Estimated by a model fitted to DFT

estimated HSE06 run on α-quartz SiO2, Ga_Si-C_i complex (remark: shallow levels aren't counted) finished: E(+1/0) − E_VBM = 3.61 eV
ML-predicted HSE06 run on w-AlN, As replacing a N atom next to a vacant Al site finished: pair binding energy at total charge -1 = 3.72 eV
surrogate HSE06 run on monoclinic ZrO2, complex of As replacing an O atom and Ta replacing a Zr atom (remark: shallow levels aren't counted) finished: transition level for +4/+3 relative to the VBM = 1.91 eV
ML-estimated HSE06 run on diamond-cubic Ge (Fd-3m), complex of bismuth at a germanium site and hydrogen replacing a germanium atom finished: E_B (neutral) = 1.99 eV
estimated r2SCAN run on SiC (P63mc), vacancy-mediated K_Si (V_Si partner), q = -1, 4H finished: energy barrier for diffusion (excluding formation) = 3.88 eV
surrogate HSE06 run on o-HfO2 (Pca21), nearest-neighbor pair of a Cu atom at an interstitial site and a Hf vacancy finished: binding energy (positive if they attract) (between neutral defects) = 7.15 eV
ML-r2SCAN run on rutile SnO2, interstitial Br atoms carrying total charge +3 finished: energy barrier for diffusion (excluding formation) = 1.11 eV
estimated HSE06 run on 2H-MoS2 (P63/mmc), one P atom in place of a host S atom directly beside Ge on the Mo sublattice finished: charge-conserving binding energy for Ge_Mo(0) + P_S(-1) → Ge_Mo–P_S(-1) = 0.39 eV
ML-estimated HSE06 run on θ-Al2O3, Si on Al's site next to interstitial Co (remark: shallow levels aren't counted) finished: +3/+2 thermodynamic level (from VBM) = 1.78 eV
estimated HSE06 run on β-Si3N4, first-neighbour pair formed by P on the Si sublattice and S substituting for N finished: binding energy with pair and constituents neutral = 3.66 eV
surrogate HSE06 run on diamond cubic Si, nearest-neighbor pair of a F interstitial and a Pd_Si substitution finished: binding energy (positive if they attract) (Pd_Si(-1) + F_i(+1) → Pd_Si–F_i(0)) = 1.05 eV
ML-predicted r2SCAN run on InP, -2 state of C_i, zinc-blende finished: hopping barrier for long-range diffusion = 1.26 eV
ML-estimated HSE06 run on wurtzite GaN (P63mc), first-neighbour pair formed by Fe at an interstitial site and substitutional Sc on the Ga site finished: binding energy (positive if they attract) (Sc_Ga(0) + Fe_i(+1) → Sc_Ga–Fe_i(+1)) = 0.24 eV
ML-estimated HSE06 run on hexagonal BN, Mo on B's site next to interstitial K finished: binding energy (positive if they attract) (Fermi level at the valence band's top) = -1.38 eV
ML-predicted HSE06 run on zinc-blende GaAs, 1NN complex of Mo on the Ga sublattice with substitutional Zr on the Ga site finished: fixed-charge binding energy (q = +2) = -0.11 eV